monoclinic KCe(CO3)2 (C2/c, monoclinic) was studied in ML-r2SCAN+U, with HSE06's ε∞, where its ε_s equals 8.4.

rhombohedral Sn2FeTa2O8 (R3m, rhombohedral) was studied in ML-r2SCAN+U and HSE06, where its ε_s equals 39.5.

Be2VO(PO4)2 (P3121) was studied in ML-r2SCAN+U and HSE06, where its ε_s equals 5.81.

hexagonal Na3YbSi2O7 (P63/m, hexagonal) was studied in ML-r2SCANh, where its ε_s equals 7.4.

Within ML-r2SCAN and r2SCAN+rVV10, CuS2P3 (P-1) is found to have an ε_s of 8.0.

cubic KV3Fe6P3O20 (Fd-3m, cubic) was studied in ML-r2SCAN+U and HSE06, where its ε_s equals 13.3.

Within ML-r2SCAN and r2SCAN+rVV10, orthorhombic LiZnGaAs2 (I212121, orthorhombic) is found to have an ε_s of 15.6.

orthorhombic Be2CON2 (Cmc21, orthorhombic) was studied in ML-r2SCANh, where its ε_s equals 7.2.

SrSnSiO5 (C2/c) was studied in ML-DFT-HSE06, where its ε_s equals 12.3.

monoclinic Li6La2P3Br3N8 (P21/c, monoclinic) was studied in ML-DFT-r2SCAN, where its ε_s equals 13.5.

GdSc15O24 (Pm) was studied in ML-DFT-r2SCAN, where its ε_s equals 19.8.

Within ML-r2SCAN and PBEsol+U, trigonal Tl4Au6Se5 (P31m, trigonal) is found to have an ε_s of 17.3.